Surrogate-model predictions

- hexagonal La2O3 in P-3m1, Ag on La's site next to Ga on La's site: ML-estimated HSE (remark: shallow levels aren't counted) (−2/0) charge transition level above the VBM 1.3 eV
- 4H-SiC, nearest-neighbor B_Si–Ni_i pair: estimated HSE (remark: shallow levels aren't counted) acceptor ionization energy (−1/0) 1.89 eV
- cuprite Cu2O, nearest-neighbor I_O–N_i pair: ML-estimated HSE complex binding energy (positive if bound) for neutral pair from neutral constituents 1.07 eV
- theta-Al2O3, nearest-neighbor Nb_Al–V_O pair: ML-estimated HSE complex binding energy (positive if bound) for (Nb_Al-V_O)[−2] from Nb_Al[−1] + V_O[−1] 1.5 eV